Approximate values from a learned model for known or invented materials:

According to ML-r2SCAN+rVV10 with HSE06 band edges, a substitutional Zn impurity at the Ca site (Zn_Ca) in Ba2CaBi2 (Cmc21, #36) (remark: further charges may be stable) has a (-1/0) charge transition level above the VBM of 1.4 eV.

At the ML-r2SCAN with HSE06 band edges level, the F self-interstitial (F_i) in BaZrF6 (Cmme, #67) (remark: further charges may be stable) shows a (-1/0) charge transition level above the VBM of 2.3 eV.

At the ML-r2SCAN with HSE06 band edges level, a S-on-Ag antisite defect (S_Ag) in AgMo(SO4)2 (C2/m, #12) (remark: further charges may be stable) shows a (-1/0) charge transition level above the VBM of 2.7 eV.

At the ML-HSE06 level, a substitutional Pb impurity at the Bi site (Pb_Bi) in Li11TiBi5 (Cmce, #64) (remark: further charges may be stable) shows a (-1/0) charge transition level above the VBM of 0.0 eV.

At the ML-r2SCAN with HSE06 band edges level, a substitutional Pb impurity at the Bi site (Pb_Bi) in TbBi2O4Br (P4/mmm, #123) (remark: further charges may be stable; 4f levels left out) shows a (-1/0) charge transition level above the VBM of 0.6 eV.

At the ML-HSE06 level, a substitutional N impurity at the S site (N_S) in ZrSn15S32 (R-3m, #166) (remark: further charges may be stable) shows a (-1/0) charge transition level above the VBM of 1.0 eV.

According to ML-DD-RSH-CAM, a Se vacancy defect (Vac_Se) in LiRhSe2 (P-3m1, #164) (remark: further charges may be stable) has a (-1/0) charge transition level above the VBM of 1.0 eV.

According to ML-HSE06, a substitutional Li impurity at the Hg site (Li_Hg) in Cu2HgSiTe2S2 (C2, #5) (remark: further charges may be stable) has a (-1/0) charge transition level above the VBM of 0.0 eV.

At the ML-r2SCAN+rVV10 with HSE06 band edges level, a Si-on-In antisite defect (Si_In) in BeIn2SiS4 (C2221, #20) (remark: further charges may be stable) shows a (-1/0) charge transition level above the VBM of 1.0 eV.

At the ML-r2SCAN with HSE06 band edges level, a Se vacancy defect (Vac_Se) in Ge3As2Se6 (R-3m, #166) (remark: further charges may be stable) shows a (-1/0) charge transition level above the VBM of 0.1 eV.

According to ML-r2SCAN+rVV10 with HSE06 band edges, N vacancy in C4F7ClN2Na2O4S (Imma) (remark: further charges may be stable) has a (-1/0) charge transition level above the VBM of 3.2 eV.

According to ML-HSE06, an O vacancy defect (Vac_O) in Sc4O4S3 (Amm2, #38) (remark: further charges may be stable) has a (-1/0) charge transition level above the VBM of 2.1 eV.

According to ML-r2SCAN+rVV10 with HSE06 band edges, a Sb-on-Al antisite defect (Sb_Al) in ordered AlSb0.5P0.5 (I-42d, #122) (remark: further charges may be stable) has a (-1/0) charge transition level above the VBM of 1.8 eV.

At the ML-r2SCAN+rVV10 with HSE06 band edges level, a Ti vacancy defect (Vac_Ti) in Au3InTiTe4 (P-43m, #215) (remark: further charges may be stable) shows a (-1/0) charge transition level above the VBM of 0.3 eV.

At the ML-HSE06 level, a substitutional Sn impurity at the Ge site (Sn_Ge) in ordered Ge0.1875Si0.8125 (P1, #1) (remark: further charges may be stable) shows a (-1/0) charge transition level above the VBM of 1.5 eV.

At the ML-HSE06 level, a Si-on-Na antisite defect (Si_Na) in NaBiSiO5 (P-1, #2) (remark: further charges may be stable) shows a (-1/0) charge transition level above the VBM of 2.6 eV.

According to ML-HSE06, a substitutional N impurity at the O site (N_O) in SrWO4 (P4/nbm, #125) (remark: further charges may be stable) has a (-1/0) charge transition level above the VBM of 2.5 eV.

According to ML-HSE06, the U self-interstitial (U_i) in Rb2UPuO6 (Fm-3m, #225) (remark: further charges may be stable) has a (-1/0) charge transition level above the VBM of 2.7 eV.

At the ML-HSE06 level, Mg on Ga's site in Ga4SnSe7 (Pc) (remark: further charges may be stable) shows a (-1/0) charge transition level above the VBM of 0.5 eV.

According to ML-HSE06, a substitutional Sn impurity at the Bi site (Sn_Bi) in ErBi2O4Cl (P4/mmm, #123) (remark: further charges may be stable; 4f levels left out) has a (-1/0) charge transition level above the VBM of 1.7 eV.

According to ML-r2SCAN+rVV10 with HSE06 band edges, Zn on Ga's site in Bi3GaGe2Se8 (C2/m) (remark: further charges may be stable) has a (-1/0) charge transition level above the VBM of 0.0 eV.

According to ML-r2SCAN with HSE06 band edges, a substitutional Cu impurity at the Mg site (Cu_Mg) in MgSnN2 (I-42d, #122) (remark: further charges may be stable) has a (-1/0) charge transition level above the VBM of 1.9 eV.

According to ML-HSE06, a substitutional Sb impurity at the Ti site (Sb_Ti) in cubic TiP2O7 (Pa-3, #205) (remark: further charges may be stable) has a (-1/0) charge transition level above the VBM of 3.9 eV.

At the ML-HSE06 level, Ag vacancy in BaLaAgSeS2 (Cmcm) (remark: further charges may be stable) shows a (-1/0) charge transition level above the VBM of 0.2 eV.